Surrogate-model predictions

We ran ML-predicted r2SCAN+rVV10 on a film of CdF2 (110) (Fm-3m) on Gd3NbO7 (100) (Cmcm) and found that its work per unit area to separate the interface into two free surfaces is 2.1 J m-2.

When a film of Fe2B (101) (I4/mcm) on Nb3Si2 (100) (P4/mbm) is calculated with ML-predicted r2SCAN+rVV10, the work per unit area to separate the interface into two free surfaces is 4.03 J m-2.